Y6RuPd5 (Cmmm, No. 65), (001) facet
functional: ML-DFT (r2SCAN)
surface energy γ: 1.32 J/m2

MnSn (P4/nmm, No. 129), (110) facet
functional: ML-DFT (r2SCAN)
surface energy γ: 0.70 J/m2